Learned estimates of DFT results for known or invented materials (not calculations)

| Compound | Method | Mass density (ρ) [g cm⁻³] |
|---|---|---|
| amorphous Si77Ta23 oxynitride with 8% N | an ML model of a learned potential | 3.42 |
| amorphous As₁₉Ge₈Te₅₉S₁₄ | an ML model of a learned potential | 5.02 |
| amorphous As₂₃Ge₆Te₄₄Se₂₇ | an ML model of a learned potential | 4.96 |
| amorphous As₄₁Si₉Se₅₀ | an ML model of a learned potential | 3.94 |
| amorphous As₂₉Ge₁₂Te₃₇Se₂₂ | an ML model of a learned potential | 4.86 |
| amorphous 65.4SiO₂–14.2La₂O₃–9.3Ta₂O₅–11.1TiO₂ (mol%) | an ML model of a learned potential | 4.17 |
| amorphous Sb6Hg13S48Se33 | an ML model of a learned potential | 3.81 |
| amorphous Ga₁₆Si₅Te₇₉ | an ML model of a learned potential | 5.31 |
| amorphous Al66Si26La8 oxide | an ML model of a learned potential | 3.07 |
| amorphous 41.8Y₂O₃–58.2SiO₂ (mol%) | an ML model of a learned potential | 4.16 |
| amorphous Sb22Ge9Se59As10 | an ML model of a learned potential | 4.70 |
| amorphous Te26Sb17Si10Se47 | an ML model of a learned potential | 4.68 |
| amorphous As₂₂Te₆₃S₁₅ | an ML model of a learned potential | 5.18 |
| amorphous Ge₃₁Sb₁₂Se₅₇ | an ML model of a learned potential | 4.67 |
| amorphous Al60Ga27La13 oxynitride with 15% N | an ML model of a learned potential | 3.92 |
| amorphous Si18Ga12Se70 | an ML model of a learned potential | 3.66 |